Estimated by a model fitted to DFT

| formula | symmetry | system | functional | remark | result |
|---|---|---|---|---|---|
| InP | F-43m | interstitial vanadium diffusion, zinc-blende, singly positive | ML-predicted DFT-r2SCAN | - | migration barrier 0.99 eV |
| MgO | Fm-3m | complex formed by a Na atom occupying a Mg lattice site and a Ca atom occupying a Mg lattice site (NaMg–CaMg) | estimated DFT-HSE06 | - | complex binding energy (energy cost of separating the pair) for EF at the CBM -0.03 eV |
| m-ZrO2 | - | complex formed by a Hf atom occupying a Zr lattice site and a Cl atom occupying an O lattice site (HfZr–ClO) | ML-predicted DFT-HSE06 | - | complex binding energy (energy cost of separating the pair) for neutral pair from neutral constituents 0.09 eV |
| monoclinic Ga2O3 | - | complex formed by a F interstitial defect and a Mg atom occupying a Ga lattice site (F_i–Mg_Ga) | ML-predicted DFT-HSE06 | - | complex binding energy (energy cost of separating the pair) for EF at midgap -0.02 eV |
| diamond-cubic Ge | - | complex formed by a H interstitial defect and a Zn substitutional (H_i–Zn_Ge) | ML-DFT-HSE06 | - | complex binding energy (energy cost of separating the pair) for (Zn_Ge-H_i)^-1 from Zn_Ge^-2 + H_i^+1 1.1 eV |
| Al5Y3O12 | Ia-3d | interstitial S diffusion, garnet, doubly positive | surrogate DFT-r2SCAN | - | migration barrier 1.19 eV |
| ceria (CeO2) | Fm-3m | complex formed by a Nb atom occupying a Ce lattice site and a Lu atom occupying a Ce lattice site (NbCe–LuCe) | estimated DFT-HSE06 | - | complex binding energy (energy cost of separating the pair) for (Lu_Ce-Nb_Ce)^-1 from Lu_Ce^-1 + Nb_Ce^0 0.24 eV |
| SiC | P63mc | Mg migration by the vacancy mechanism, 4H, on C's site, paired with a vacancy of C, charge -4 | ML-DFT-r2SCAN | - | migration barrier 4.29 eV |
| Si | Fd-3m | interstitial Mn diffusion, diamond-cubic, doubly positive | surrogate DFT-r2SCAN | - | migration barrier 0.8 eV |
| monoclinic HfO2 | P21/c | complex formed by a Li interstitial defect and a H interstitial defect (Li_i–H_i) | ML-estimated DFT-HSE06 | - | complex binding energy (energy cost of separating the pair) for neutral pair from neutral constituents 3.36 eV |
| α-SnO | - | complex formed by a Zn atom occupying a Sn lattice site and a Te atom occupying an O lattice site (ZnSn–TeO) | surrogate DFT-HSE06 | - | complex binding energy (energy cost of separating the pair) for (Te_O-Zn_Sn)^-2 from Te_O^0 + Zn_Sn^-2 0.33 eV |
| zinc-blende SiGe | F-43m | S on Si's site next to interstitial F, an ordered alloy | ML-DFT-HSE06 | - | complex binding energy (energy cost of separating the pair) for neutral pair from neutral constituents 1.39 eV |
| ZnSe | F-43m | Se-vacancy-assisted migration of Se-site C, zinc-blende, doubly negative | ML-predicted DFT-r2SCAN | - | migration barrier 2.34 eV |
| theta-Al2O3 | C2/m | Ge on Al's site next to Zn on Al's site | ML-estimated DFT-HSE06 | shallow levels aren't counted | charge-state transition level (-2/0) referenced to the VBM 5.69 eV |
| rutile TiO2 | - | complex formed by a N interstitial defect and a Si atom occupying a Ti lattice site (N_i–Si_Ti) | ML-estimated DFT-HSE06 | shallow levels aren't counted | charge-state transition level (+1/+2) referenced to the VBM 1.58 eV |
| 2H-MoS2 | P63/mmc | complex formed by the Mo vacancy and an In atom occupying a Mo lattice site (VMo–InMo) | ML-predicted DFT-HSE06 | shallow levels aren't counted | charge-state transition level (-3/-2) referenced to the VBM 0.89 eV |
| ZnTe | F-43m | interstitial Co diffusion, zinc-blende, singly negative | ML-DFT-r2SCAN | - | migration barrier 0.55 eV |
| hexagonal La2O3 | P-3m1 | Si on La's site next to W on La's site | ML-estimated DFT-HSE06 | shallow levels aren't counted | charge-state transition level (-3/-2) referenced to the VBM 4.91 eV |
| wurtzite ZnO | P63mc | Mg on Zn's site next to Ta on Zn's site | estimated DFT-HSE06 | shallow levels aren't counted | charge-state transition level (+1/+2) referenced to the VBM 2.19 eV |
| rutile SnO2 | P42/mnm | N on O's site next to interstitial Fe | surrogate DFT-HSE06 | - | complex binding energy (energy cost of separating the pair) for neutral pair from neutral constituents 1.24 eV |
| rhombohedral perovskite AlLaO3 | - | complex formed by the Al vacancy and a Ti atom occupying a La lattice site (VAl–TiLa) | estimated DFT-HSE06 | shallow levels aren't counted | charge-state transition level (-3/-2) referenced to the VBM 3.77 eV |
| w-AlN | - | complex formed by a Ta atom occupying an Al lattice site and an O atom occupying a N lattice site (TaAl–ON) | surrogate DFT-HSE06 | shallow levels aren't counted | charge-state transition level (-2/-1) referenced to the VBM 5.51 eV |
| YF3 | Pnma | Cu migration by the interstitial mechanism, orthorhombic, charge +1 | surrogate DFT-r2SCAN | - | migration barrier 1.09 eV |
| α-quartz SiO2 | - | complex formed by a Cu interstitial defect and a Cu atom occupying a Si lattice site (Cu_i–Cu_Si) | estimated DFT-HSE06 | shallow levels aren't counted | charge-state transition level (-1/0) referenced to the VBM 2.88 eV |